Rough figures, taken from calculations and perturbed at random

monoclinic zirconia (ZrO2) (No. 14), Co diffusing interstitially, monoclinic, q = +3, unpaired electrons: 2 | approximate HSE06 (remark: If the spin changes on the way, to 4 unpaired electrons, the barrier in r2SCAN could be as low as 2.93 eV) | migration energy for two-dimensional diffusion in the (1 0 0) plane 2.42 eV
monoclinic HfO2 (P21/c), Mg on Hf's site next to interstitial F | approximate HSE06 (remark: Mg_Hf–F_i can rearrange into a lower defect; F_i can rearrange into a lower defect) | binding energy of the complex for (Mg_{Hf}–F_{i})³⁻ from Mg_{Hf}²⁻ + F_{i}¹⁻ (positive if bound) -0.13 eV